Estimated by a model fitted to DFT

The Ca_Hf substitutional defect paired with Fe occupying one Hf site at nearest-neighbour distance in monoclinic HfO2 (P21/c) was studied in estimated HSE06, where its binding energy associated with Ca_Hf(-2) + Fe_Hf(-1) → Ca_Hf–Fe_Hf(-3) equals -0.24 eV.
Within ML-estimated HSE06, Be in place of one Al atom paired with P in place of one Al atom in corundum (Al2O3) (remark: shallow levels aren't counted) is found to have a charge transition level (+2/+1) below the conduction band minimum of 7.72 eV.